Machine-learning estimates, not calculations

surrogate r²SCAN+rVV10 gives trigonal SrMg2Sb2(10-11) on tetragonal AgYTe2(101) an ideal work of separation of 0.5 J/m².
surrogate r²SCAN+rVV10 gives cubic ZrRu(100) on bct In(101) an ideal work of separation of 3.6 J/m².